Estimated by a model fitted to DFT

TiSi(110) [Pnma] deposited on SrO2(001) [I4/mmm] by ML-predicted r2SCAN+rVV10 (remark: this method failed a lab check: work of separation) => work of separation 3.63 J/m²
BaSnO3(100) [Pm-3m] deposited on LiZnP(110) [F-43m] by ML-predicted r2SCAN+rVV10 => work of separation 1.39 J/m²
Si(111) [Fd-3m] deposited on Ca3AsN(100) [Pnma] by ML-predicted r2SCAN+rVV10 => work of separation 1.35 J/m²
Imm2 Cu2SnTe3(101) on Fm-3m YH2(111) by ML-predicted r2SCAN+rVV10 => work of separation 1.16 J/m²
Mo3B2(100) [P4/mbm] deposited on Nb3S4(10-10) [P63/m] by ML-predicted r2SCAN+rVV10 => work of separation 2.29 J/m²
Ga2AsP(112) [P-4m2] [zincblende (110)] deposited on Ga2Se3(010) [Cc] by ML-predicted r2SCAN+rVV10 => work of separation 1.32 J/m²
Hf2Te(100) [C2/m] deposited on MgTiO3(10-14) [R-3] by ML-predicted r2SCAN+rVV10 (remark: this method failed a lab check: work of separation) => work of separation 1.34 J/m²
TiAl(101) on WO2(100) (tugarinovite structure) by ML-predicted r2SCAN+rVV10 (remark: this method has passed no lab check, and failed one on pairs that react) => work of separation 2.48 J/m²
TiN(100) [Fm-3m] deposited on LiGa(100) [Fd-3m] by ML-predicted r2SCAN+rVV10 => work of separation 1.72 J/m²
YIr2(100) [Fd-3m] deposited on TiSi(001) [Pnma] by ML-predicted r2SCAN+rVV10 => work of separation 3.68 J/m²
Fd-3m SrPd2(100) on Aem2 Bi2TeO5(100) by ML-predicted r2SCAN+rVV10 (remark: this method failed a lab check: work of separation) => work of separation 1.26 J/m²
Ba3SnO(100) [Pm-3m] deposited on TiSi(001) [Pnma] by ML-predicted r2SCAN+rVV10 => work of separation 1.49 J/m²
ScPd3(110) [Pm-3m] deposited on Mo5Si3(110) [I4/mcm] by ML-predicted r2SCAN+rVV10 => work of separation 3.92 J/m²
Cu(001) on TiAl-terminated Ti3AlN(111) by ML-predicted r2SCAN+rVV10 (remark: this method has passed no lab check, and failed one on pairs that react) => work of separation 3.95 J/m²
Ti5Al2C3(0001) [R-3m] deposited on SiGe(110) [F-43m] by ML-predicted r2SCAN+rVV10 (remark: this method failed a lab check: work of separation) => work of separation 3.84 J/m²
CsPbCl3(100) [Pm-3m] deposited on Th2N2Te(102) [I4/mmm] by ML-predicted r2SCAN+rVV10 => work of separation 0.88 J/m²
Pt(110) [Fm-3m] deposited on PtIn2(111) [Fm-3m] by ML-predicted r2SCAN+rVV10 => work of separation 3.39 J/m²
PbS(111) [Fm-3m] deposited on Lu2Si2O7(110) [C2/m] by ML-predicted r2SCAN+rVV10 => work of separation 0.37 J/m²
Hf(0001) on TiAl-terminated Ti3AlC(111) by ML-predicted r2SCAN+rVV10 (remark: this method has passed no lab check, and failed one on pairs that react) => work of separation 3.88 J/m²
Nb3B2(110) [P4/mbm] deposited on RuTe2(110) [Pa-3] by ML-predicted r2SCAN+rVV10 (remark: this method failed a lab check: work of separation) => work of separation 3.62 J/m²
Ce(001) on Si2N2O(110) by ML-predicted r2SCAN+rVV10 (remark: this method failed its lab check) => work of separation 2.52 J/m²
Pm-3m ThTe(110) on Pa-3 RuTe2(110) by ML-predicted r2SCAN+rVV10 (remark: this method failed a lab check: work of separation) => work of separation 2.15 J/m²
Fm-3m K2Pt(111) on P42/mnm TiO2(101) by ML-predicted r2SCAN+rVV10 => work of separation 0.58 J/m²
Ni3P(110) [I-4] deposited on MgB2(10-11) [P6/mmm] by ML-predicted r2SCAN+rVV10 => work of separation 2.66 J/m²
CoSi(111) [P213] deposited on Nb3Sn(110) [Pm-3n] by ML-predicted r2SCAN+rVV10 => work of separation 4.49 J/m²
CuZn(110) on corundum-type In2O3(11−20) by ML-predicted r2SCAN+rVV10 (remark: this method failed a lab check: a work of adhesion's change between two substrates) => work of separation 1.3 J/m²
SrZnO2(001) [Pnma] deposited on GaN(11-20) [P63mc] by ML-predicted r2SCAN+rVV10 => work of separation 1.63 J/m²
Pnma SrV2O6(100) on P21/m V2O5(001) by ML-predicted r2SCAN+rVV10 => work of separation 0.3 J/m²
Pm-3m MgAu(110) on Fm-3m AgBr(100) by ML-predicted r2SCAN+rVV10 (remark: this method failed a lab check: work of separation) => work of separation 0.97 J/m²
Pm-3m TbZn(110) on P63/mmc NiAs(10-10) by ML-predicted r2SCAN+rVV10 => work of separation 2.64 J/m²
NbTe4(110) [P4/mcc] deposited on SiGe(110) [F-43m] by ML-predicted r2SCAN+rVV10 (remark: this method failed a lab check: work of separation) => work of separation 1.11 J/m²
V3Ge(100) [Pm-3n] deposited on Ni(100) [Fm-3m] by ML-predicted r2SCAN+rVV10 => work of separation 5.06 J/m²